# Values estimated by a neural network for materials that may not exist (not simulated directly)

Within ML-r2SCAN meta-GGA, La8Ga21Si3 in R3 is found to have a reflectance (550 nm) of 62.1 %.

YMgIr in P-4m2, tetragonal was studied in ML-r2SCAN meta-GGA, where its reflectance (550 nm) equals 56.0 %.

Ti4Ta3Mn in Im-3m, cubic was studied in ML-r2SCAN meta-GGA, where its reflectance (550 nm) equals 45.6 %.

Within ML-r2SCAN meta-GGA, LaMg4Zn2 in I4/mmm is found to have a reflectance (550 nm) of 70.5 %.